The numbers that follow are not calculations or measurements: all are machine-learned estimates of what the specified method would give. Some random noise has been added.

Within the surrogate r2SCAN approximation, the bulk-to-interface segregation energy for Na on Si(001) with the O_i defect at the interface (remark: an idealized interface) takes the value -1.6 eV.
Property: best-site segregation energy; system: Mg substituting for Si placed at the amorphous Sc0.9Al0.1O1.5-on-Si(001) interface (remark: an idealized interface; a learned potential made the glass); surrogate r2SCAN value: -1.4 eV.
Checked the surrogate r2SCAN best-site segregation energy (interface minus semiconductor interior) for Bi on a host lattice site placed at the Lu5Si3-on-Ge(001) interface (remark: an idealized interface) and got -1.4 eV.
When Se on the Si sublattice sitting between the Nb film and the SiGe(110) surface (remark: an idealized interface) is treated with surrogate r2SCAN, the dopant segregation energy (best interface site relative to the semiconductor interior, negative if the interface is preferred) is -2.0 eV.
With the surrogate r2SCAN functional, the interfacial dopant segregation energy for Ni2B (relaxed from COD 1511265) on Si(111) with a single C atom replacing Si at the interface (remark: an idealized interface) works out to -0.7 eV.
